Estimated by a model fitted to DFT

According to ML-estimated HSE06, a complex of Nb substituting for Hf and P substituting for O (Nb_{Hf}–P_{O}) in monoclinic hafnia [P21/c, #14] (remark: shallow levels aren't counted) has a transition level above valence band (+4/+2) of 2.12 eV.
According to ML-predicted HSE06, Zn on Zr's site next to a vacancy of Zr in monoclinic ZrO2 [P21/c] (remark: shallow levels aren't counted) has a transition level above valence band (-1/-2) of 1.54 eV.
At the ML-estimated HSE06 level, a complex of P substituting for Si and the Co interstitial (P_{Si}–Co_{i}) in 4H-silicon carbide (remark: shallow levels aren't counted) shows a transition level above valence band (+1/0) of 2.42 eV.
At the estimated HSE06 level, a complex of Zn substituting for Ge and a vacant O site (Zn_{Ge}–Va_{O}) in rutile germania [P42/mnm, #136] (remark: shallow levels aren't counted) shows a transition level above valence band (+2/+1) of 0.18 eV.
According to surrogate HSE06, a complex of I substituting for N and Y substituting for Al (I_{N}–Y_{Al}) in aluminum nitride (remark: shallow levels aren't counted) has a transition level above valence band (+1/0) of 4.38 eV.
At the ML-predicted HSE06 level, a complex of P substituting for O and the C interstitial (P_{O}–C_{i}) in theta-aluminum oxide [C2/m, #12] (remark: shallow levels aren't counted) shows a transition level above valence band (-1/-3) of 5.83 eV.
At the surrogate HSE06 level, a complex of Al substituting for W and In substituting for W (Al_{W}–In_{W}) in 2H-tungsten diselenide (remark: shallow levels aren't counted) shows a transition level above valence band (-3/-4) of 1.38 eV.
According to estimated HSE06, a complex of As substituting for O and Cl substituting for O (As_{O}–Cl_{O}) in hafnon (hafnium silicate) (remark: shallow levels aren't counted) has a transition level above valence band (+1/0) of 2.77 eV.
According to estimated HSE06, a complex of Ga substituting for Si and Lu substituting for Si (Ga_{Si}–Lu_{Si}) in sinoite (disilicon dinitride oxide) (remark: shallow levels aren't counted) has a transition level above valence band (+1/0) of 0.37 eV.
At the ML-estimated HSE06 level, a complex of Be substituting for Ga and Mn substituting for Ga (Be_{Ga}–Mn_{Ga}) in monoclinic gallium(III) oxide (remark: shallow levels aren't counted) shows a transition level above valence band (0/-1) of 2.14 eV.
According to ML-predicted HSE06, Mo on Si's site next to Sn on Si's site in diamond cubic Si [Fd-3m] (remark: shallow levels aren't counted) has a transition level above valence band (+2/+1) of 0.58 eV.
According to ML-HSE06, a substitutional Fe impurity at the Ga site paired with a substitutional B impurity at the Zn site in InGaZnO₄ [P2/m] (ordered alloy) (remark: shallow levels aren't counted) has a transition level above valence band (+2/+1) of 0.13 eV.